ML estimates for known or invented materials (not first-principles results):

Within ML-r2SCAN meta-GGA, triclinic MgCa3Li4Sr4Ge4N12 (P-1, no. 2) is found to have a direction-averaged phonon thermal conductivity of the isotopically pure crystal at room temperature from the Boltzmann transport equation with r2SCAN of 2.75 W m-1 K-1.

orthorhombic CdSiN2 (Pna2_1, no. 33) (temperature: 300) was studied in ML-r2SCAN meta-GGA, where its direction-averaged phonon thermal conductivity of the isotopically pure crystal at room temperature from the Boltzmann transport equation with r2SCAN equals 27.0 W m-1 K-1.

Within ML-r2SCAN meta-GGA, monoclinic NbTmO4 (at 300 K) is found to have a kL (no isotope scattering) of 5.0 W m-1 K-1.

MgScCrS4 (Imma) (at 300 K) was studied in ML-r²SCAN+rVV10, where its kL (no isotope scattering) equals 13.5 W m-1 K-1.